Machine-learning estimates, not calculations

According to ML-estimated HSE06, the -1 state of interstitial N in SiC [F-43m] (3C) has a migration barrier of 2.21 eV.
According to ML-HSE06, Cr migration by the vacancy mechanism in C [Fd-3m] (diamond-cubic, on C's site, paired with a vacancy of C, charge -2) has a hopping barrier for long-range diffusion of 8.01 eV.
At the ML-estimated HSE06 level, Sc on interstitial sites, q = +3 in α-Al2O3 shows a hopping barrier for long-range diffusion of 3.49 eV.
At the estimated r2SCAN level, the +3 state of interstitially diffusing Fe in GaN [P63mc] (wurtzite) shows a long-range migration barrier of 1.48 eV.
According to ML-predicted r2SCAN, P(i)(+3) in MoS2 [P63/mmc] (bulk 2H) has a migration barrier of 1.13 eV.
At the surrogate HSE06 level, mobile interstitial S [+4] in rutile GeO2 shows a migration barrier of 2.29 eV.
According to ML-predicted r2SCAN, Mn migration by the vacancy mechanism in ZnSe [F-43m] (zinc-blende, on Zn's site, paired with a vacancy of Zn, charge -1) has a diffusion barrier of 1.4 eV.
According to ML-estimated r2SCAN, B_i(+1) in ZrO2 [P42/nmc] (tetragonal) has a kinetic barrier to long-range diffusion of 1.36 eV.
According to surrogate r2SCAN, the Li interstitial [+1] in ZnS [F-43m] (zinc-blende) has a migration barrier of 0.55 eV.
According to ML-predicted HSE06, interstitial Ca, q = +2 in CdTe [F-43m] (zinc-blende) has a long-range migration barrier of 0.93 eV.
According to estimated HSE06, the -1 state of mobile interstitial Au in zinc-blende InP has a hopping barrier for long-range diffusion of 0.78 eV.
At the ML-estimated HSE06 level, interstitially diffusing Cr carrying total charge +2 in InGaAs2 [P-4m2] (ordered zinc-blende) shows a migration barrier of 0.68 eV.
According to ML-predicted r2SCAN, Mn migration by the interstitial mechanism in TiO2 [P42/mnm] (rutile, charge +3) has a kinetic barrier to long-range diffusion of 1.04 eV.
At the ML-predicted r2SCAN level, vacancy-mediated As_O (V_O partner) in charge state +1 in SrTiO3 (tetragonal) shows an activation energy for migration of 1.4 eV.
At the ML-predicted r2SCAN level, P_Ir with a neighbouring V_Ir in Ir (fcc) shows an activation energy for migration of 1.5 eV.
According to surrogate r2SCAN, interstitial Mn atoms in charge state +1 in SnO [P4/nmm] (tetragonal) has a hopping barrier for long-range diffusion of 0.72 eV.
According to estimated HSE06, the +4 state of Sn in interstitial configuration in zircon, ZrSiO4 has a migration enthalpy of 1.5 eV.
At the surrogate r2SCAN level, Cu_int^0 in cubic BN shows a diffusion barrier of 0.68 eV.
At the ML-estimated r2SCAN level, Se migration by the interstitial mechanism in YOF [R-3m] (rhombohedral, charge +2) shows a migration barrier of 1.59 eV.
According to ML-estimated r2SCAN, Pt migration by the interstitial mechanism in MgO [Fm-3m] (rock-salt, charge +2) has a migration barrier of 1.21 eV.
According to ML-estimated r2SCAN, interstitially diffusing N with charge 0 in BAs [F-43m] (zinc-blende) has a kinetic barrier to long-range diffusion of 1.5 eV.
According to estimated r2SCAN, interstitial B diffusion in Cu2O [Pn-3m] (cuprite, charge +1) has a kinetic barrier to long-range diffusion of 1.01 eV.
At the ML-predicted r2SCAN level, W on Ge moving with a neighbouring V_Ge, q = +2 in Ge [Fd-3m] (diamond-cubic) shows an energy barrier for diffusion (excluding formation) of 1.54 eV.
According to ML-estimated HSE06, the interstitial Ru atom in charge state 0 in LiTaO3 (rhombohedral) has a hopping barrier for long-range diffusion of 1.36 eV.
According to ML-estimated r2SCAN, W migration by the vacancy mechanism in TaN [P-6m2] (WC-type, on N's site, paired with a vacancy of N) has a kinetic barrier to long-range diffusion of 4.87 eV.
At the ML-r2SCAN level, W migration by the interstitial mechanism in Ga2O3 [C2/m] (β-phase, charge +3) shows a migration barrier of 1.39 eV.
At the ML-estimated r2SCAN level, N migration by the interstitial mechanism in HfO2 [Pca21] (polar orthorhombic, charge +3) shows a long-range migration barrier of 0.9 eV.
According to surrogate HSE06, As atom at an interstitial site in charge state +1 in WS2 [P63/mmc] (bulk 2H) has a migration barrier of 0.87 eV.
At the surrogate r2SCAN level, H_Co bound to a nearest-neighbour Co vacancy in hcp Co shows a migration barrier of 0.55 eV.
According to ML-predicted r2SCAN, Co on interstitial sites with charge +2 in HfSiO4 [I41/amd] (zircon-type) has a diffusion barrier of 0.53 eV.
At the ML-r2SCAN level, Au_i(+1) in CaF2 [Fm-3m] (fluorite-type) shows a migration enthalpy of 1.22 eV.
At the estimated r2SCAN level, Mn hopping via vacancies in GaSb [F-43m] (zinc-blende, on Ga's site, paired with a vacancy of Ga, charge +1) shows a migration barrier of 1.4 eV.